Within ML-OFR2, MnP$_2$ (Pnnm) is found to have a predicted band gap of 0.00 eV.
Within ML-r2SCAN with HSE06 band edges, ScZn12 on Si(001) (remark: this method failed a lab check) is found to have an n-type Schottky barrier of 0.28 eV.
Within ML-r²SCAN, InGaTe$_3$ (Cc) is found to have an ε$_∞$ (r2SCAN) of 9.4.
Within ML-r²SCAN, InGaP$_2$(110) with an ErSi overlayer is found to have an interfacial energy of -0.45 J m-2.
The Ag–Rh antisite pair in AgRh (P4/mmm) (charge: 0) was studied in ML-r²SCAN, where its ΔE for site exchange of a nearby atom pair equals 0.00 eV.
amorphous aluminum magnesium hafnium oxynitride (Mg/(Al+Mg+Hf) = 0.38, Hf/(Al+Mg+Hf) = 0.16, N/(N+O) = 0.24) was studied in ML-r2SCAN+rVV10 (remark: a learned potential made the glass), where its ΔE$_{form}$ equals -2.72 eV per atom.
Within ML-r2SCAN+rVV10, Sm$_2$SeS$_2$(01$\bar{1}$1) surface (P$\bar{3}$m1) (from the bulk band edges) (remark: 4f levels left out) is found to have an ionization potential (IP) of 5.74 eV.
TbNi4As (Pmc21) was studied in ML-r²SCAN, where its intrinsic resistivity at 300 K equals 51 micro-ohm cm.
Ti$_6$Nb$_2$Co$_3$GeC$_3$ (P6$_3$/mmc) was studied in ML-r²SCAN, where its compression modulus equals 185 GPa.
HfH$_2$S(01$\bar{1}$4) surface (P$\bar{3}$m1) (from the bulk band edges) was studied in ML-HSE06, where its ionization potential (IP) equals 5.41 eV.
ZrTiV3S8 (C2/c) was studied in ML-r2SCAN+U (remark: without LO-TO splitting), where its highest Γ-point phonon frequency equals 389 1/cm.
GdCu$_4$Zn (F$\bar{4}$3m) was studied in ML-r²SCAN, where its predicted band gap equals 0.00 eV.
CsCl (Cmcm) was studied in ML-HSE06, where its ε$_∞$ equals 2.51.
AgZn$_2$AlSe$_4$ (Pm) (T = 300 K) was studied in ML-r²SCAN, where its lattice thermal conductivity without isotope scattering equals 1.70 W m⁻¹ K⁻¹.
Within ML-HSE06, a-Ge$_{0.24}$Sb$_{0.25}$S$_{0.51}$ (remark: a learned potential made the glass) is found to have a predicted band gap E$_g$ excluding band-tail states of 2.02 eV.
amorphous titanium calcium oxynitride (Ca/(Ti+Ca) = 0.25, N/(N+O) = 0.17) was studied in ML-r2SCAN with HSE06's shift (remark: a learned potential made the glass; this method failed a lab check), where its predicted Tauc-plot optical bandgap equals 3.60 eV.
A dilute Mg impurity in Sn (I4$_1$/amd) was studied in ML-r²SCAN, where its solution enthalpy referenced to the pure solute element equals 0.01 eV.
Within ML-r²SCAN, CaLaU$_2$Si$_3$Ru (Fmmm) is found to have an intrinsic resistivity at 300 K of 170 micro-ohm cm.
Within ML-r2SCAN+rVV10, Sr$_5$GeBi$_2$ (Pnma) is found to have an effective mass of electrons of 0.273 m_e.
a-Zr$_{0.54}$Ge$_{0.24}$La$_{0.22}$O$_{1.89}$ was studied in ML-r2SCAN with HSE06's shift (remark: a learned potential made the glass; this method failed a lab check), where its predicted Tauc-plot optical bandgap equals 5.26 eV.
An Ag$_\text{Zn}$ center in Zn$_4$As$_2$Se (I$\bar{4}$2d) was studied in an ML model of the study of a defect (r2SCAN+rVV10, against HSE06's band edges, with one trapped carrier's self-interaction removed) (remark: further charges may be stable), where its formation energy of the defect with the Fermi level at mid-gap, under growth conditions that favour it equals 0.45 eV.
FeAl$_3$Si$_2$(001) [Pbcn] on top of CeO$_2$(111) [Fm$\bar{3}$m] was studied in ML-r2SCAN+rVV10 (remark: this method failed a lab check), where its interfacial work of separation equals 2.58 J m-2.
Vacancy-mediated Pr self-diffusion in RbPrZnSe$_3$ (Cmcm) (ion charge: 1, path: the easiest) was studied in ML-r2SCAN+rVV10 on a learned potential's paths, where its activation energy for migration equals 1.52 eV.
the Ga$_{0.5}$In$_{0.5}$P/AlAs interface, strained to GaAs (110) was studied in ML-HSE06+SOC (remark: this method failed a lab check), where its hole barrier from In$_{0.5}$Ga$_{0.5}$P into AlAs equals 0.09 eV.